A fitted model's guesses for possibly hypothetical materials (not calculations).

Calculations on the tetragonal ZnSiAs2(100)/rhombohedral Bi2Se3(0001) interface with ML-r2SCAN+rVV10 with HSE06 band edges yield a valence offset (film less substrate) of 0.53 eV.

Calculations on TiN(100)/ML GaS with ML-r2SCAN+rVV10 yield a unrelaxed work of separation of 0.70 J/m².

Calculations on the rhombohedral Y8NTe4S3 (11-20) surface (space group R-3m) with ML-RPBE yield an adsorption energy of CO by RPBE of -1.39 eV.

Calculations on monoclinic Sr3ZnTe3O10 (space group C2/c) with ML-r2SCAN+rVV10 yield a predicted band gap of 3.74 eV.

With ML-r2SCAN+rVV10, we obtain for monoclinic LaBi6SbS12 (space group P2_1/m) a mean lattice thermal conductivity with one isotope of each element at 300 K by the Boltzmann equation in r2SCAN of 0.94 W/(m K).

With ML-HSE, we obtain for orthorhombic Zr2N (zirconium nitride) (space group Pnnm) a predicted band gap of 0.00 eV.

Calculations on hexagonal ZnInF3 (zinc indium fluoride) (space group P6_3/mmc) (at T = 300 K) with ML-r²SCAN yield an isotopically pure lattice thermal conductivity of 1.38 W/(m K).

With ML-r2SCAN+rVV10, we obtain for amorphous Hf40Zr24Nb19Fe17 oxide (remark: a learned potential made the glass) a Young's modulus of 122 GPa.

With ML-r2SCAN+rVV10 with HSE06 band edges, we obtain for the orthorhombic LaGaO3(001)/cubic InP(110) interface a valence offset (film less substrate) of -2.66 eV.

Calculations on a nitrogen atom occupying a selenium lattice site in cubic SrPdSe (strontium palladium selenide) (space group F-43m) with ML-HSE (remark: further charges may be stable) yield a transition level above valence band (0/-1) of 0.45 eV.

Calculations on orthorhombic Sc12Bi3AsP4 (space group Cmcm) with ML-r²SCAN yield a shear modulus of 49.0 GPa.

With ML-r²SCAN, we obtain for the (10-10) face of hexagonal PtRh2 intermetallic (space group P6_3/mmc) a work function of 5.15 eV.

Calculations on monoclinic Yb2NiNbO6 (ytterbium nickel niobium oxide) (space group C2/m) with ML-r²SCAN yield a predicted band gap of 0.00 eV.

Calculations on the HfSiO4–LaSi interface with ML-r²SCAN (remark: a learned potential made the glass) yield a unrelaxed work of separation of 2.11 J/m².

With ML-HSE06 with spin–orbit coupling, we obtain for the interface of Ga0.9375In0.0625As with AlP0.3125As0.6875, coherently strained to (001)-oriented Al0.875Ga0.125As (remark: this method failed a lab check) a hole barrier from the first layer into the second of 0.70 eV.

With ML-r2SCAN+rVV10, we obtain for a neutral missing aluminum atom in trigonal MgZnScAlS5 (space group P3m1) (Al-rich limit) a defect formation energy of 5.16 eV.